Estimates, from a fitted model

For each compound: ML-estimated shear modulus [GPa]; ML-estimated indentation hardness [GPa]
ScAu3: 43.8 2.53
Mn2Ga2GeO8: 66 10.6
Sr4Cd2Pd: 12.3 1.38
Ba2Sn: 10.8 1.04
Cr2NbVO8: 77 11.1
Y2AlN: 67 5.1
Al0.28Fe0.72: 73 3.59
GaSb4: 24.0 2.24
NiB2: 115 19.1
ErAsO4: 62 6.6
Mg0.94Pd0.06: 20.0 1.27
Ca2Si3O8: 83 10.8
Mn1.8225Co0.6075Fe0.47Ca0.12Al1.98Si3O12: 97 13.6
LuCu4: 43.4 3.79
ScO3: 64 6.1
SmPRu2S: 73 6.5
Mg0.2Mn0.8HCl: 19.8 1.93
Sr2YNiPO3: 51 5.8
SrSm2Ga2O7: 83 9.8
Cu2Ga0.04Ge0.96Se3: 22.1 2.54
K0.2Rb0.8Cl: 8.1 0.133
Ni4Sb8Sn4: 39.8 3.65
La2PbS4: 32.6 2.16
Pb0.75Sn0.25Cl2: 10.6 0.435
Ti1.07Cr1.93: 73 7.7
V0.2Ti0.8O3: 29.3 5.00
Zn19Sb15As2: 30.8 2.85
Co2AlB2: 119 10.3
Sr5Dy6HfGa6O25: 69 8.2
La2Nb3Si4: 75 8.9
Bi2Se2.7S0.3: 20.2 1.12
Li2O0.3S0.7: 40.0 2.70